crystal, symmetry, theory, maximum spin moment within an atomic sphere [μ_B]
MnSi12Al3, P4/mmm, ML-DFT-r2SCAN, 2.21
MnPt7Ge2P2, I4/mmm, ML-DFT-r2SCAN, 3.98